# Estimates from a network trained on simulations for possibly hypothetical materials

When Ga₃Cu₂Ag₃Se₂S₆O₃₀ (No. 12) is calculated with ML-r2SCAN, the predicted band gap is 0.84 eV.